These calculated values have been blurred a little, so none is exact

approximate hybrid DFT (HSE06) run on InP (indium phosphide), complex of a Sn atom occupying an In lattice site and a H interstitial defect (Sn_In–Hᵢ) finished: pairing energy ((Sn_In–Hᵢ)[2+] formed from Sn_In[1+] + Hᵢ[1+], energy released on pairing) = -0.26 eV